| formula | symmetry | method | highest piezoelectric harvester figure of merit [GPa] |
|---|---|---|---|
| Ag2InBTe4 | I-4, No. 82 | ML-r2SCAN meta-GGA | 0.35 |
| BaLi2TiS4 | I222, No. 23 | ML-r2SCAN meta-GGA | 0.43 |
| SrGaPSe | P63mc, No. 186 | ML-r2SCAN meta-GGA | 1.41 |
| Y3Ti3Ni3O16 | P21, No. 4 | ML-r2SCAN+U and HSE06 | 2.32 |
| Ca14Zn4Al12O35 | F23, No. 196 | ML-r2SCAN meta-GGA | 1.42 |
| Zn6In2TeS8 | P1 | ML-r2SCAN meta-GGA | 0.48 |
| Cu3Ga3SiSe8 | P-4, No. 81 | ML-r2SCAN meta-GGA | 0.03 |
| Ba2MoO5 | I4cm, No. 108 | ML-r2SCAN and HSE06 | 1.44 |